formula & space group & method & predicted band gap [eV] \\
\hline
orthorhombic Cs$_2$LiTaS$_4$ & Fddd & ML-HSE06 & 3.78 \\
Ba4BiTe2 & I41/amd & ML-HSE06 & 0.00 \\
BaCa2S3 & P-3m1 & ML-DD-RSH-CAM with spin-orbit coupling & 3.77 \\
CaC2O4N4H6 & P21/c & ML-HSE06 & 6.61 \\
trigonal La$_2$LuH$_3$Se$_2$O$_4$ & P3m1 & ML-HSE06 & 3.35 \\
monoclinic RbBaAs$_3$ & C2/m & ML-HSE06 & 1.07 \\
Mg4GaSN5 & Imma & ML-HSE06 & 2.23 \\
rhombohedral ZrPbNO$_5$ & R3 & ML-GW (G0W0 from r²SCAN) & 4.38 \\